A fitted model's guesses for known or invented materials:

| Compound | Symmetry | Theory | Lowest photon energy with direct absorption coefficient α_dir ≥ 1 μm⁻¹ [eV] |
|---|---|---|---|
| orthorhombic Re2O5(SeO4)2 | Pba2, orthorhombic | ML-r2SCAN+rVV10 shifted to the HSE06 gap | 4.23 |
| triclinic N7H15B10AgSe2 | P-1, triclinic | ML-r2SCAN+rVV10 shifted to the HSE06 gap | 3.34 |
| monoclinic C6H10INO | C2/c, monoclinic | ML-r2SCAN+rVV10 shifted to the HSE06 gap | 4.68 |
| tetragonal NaBaTaNbO5N | I-4m2, tetragonal | ML-r2SCAN+rVV10 shifted to the HSE06 gap | 3.12 |